tetragonal SrZrRh<sub>2</sub> intermetallic (P4/mmm) by ML-DFT-r2SCAN → estimated bandgap 0.00 eV
orthorhombic Mo<sub>5</sub>Cr intermetallic (Cmmm) by ML-DFT-r2SCAN → estimated bandgap 0.00 eV